# ML estimates for known or invented materials (not calculations)

Formula  Symmetry  System  Method  Remark  Result
Cs₂Pt₃USe₆  Fmmm  -  ML-r²SCAN+rVV10 shifted to the HSE06 gap  -  refractive index at 589 nm 2.83
W₃Te₄Se₂  C2/c  T/K = 300  ML-r²SCAN+rVV10  -  frequency below which heat is carried (50%) 47.6 cm-1
Na₂TiS₃  Cmcm  -  ML-r²SCAN+rVV10  -  hole mass (along c) 0.32 m_e
TlAgZrS₃  Cmcm  T/K = 300  ML-r²SCAN  -  frequency below which heat is carried (50%) 77.8 cm-1
F-43m GaAs(110) on Fm-3m Ar(100), fit 2  -  -  ML-r²SCAN+rVV10  -  interface dipole 0.05 eV
HfCuGe₂  P4/nmm  -  ML-r²SCAN  -  least unscreened plasma energy over polarisations 3.89 eV
Y₃In₄Ga₅PtAu₂  I4/mmm  -  ML-r²SCAN  probably metallic, and in good metals electrons carry most of the heat  minimum lattice thermal conductivity 0.568 W/(m K)
Ni₂FeV₂O₈  Cmce  -  ML-r²SCAN+U  -  log moment slope with log volume 0.03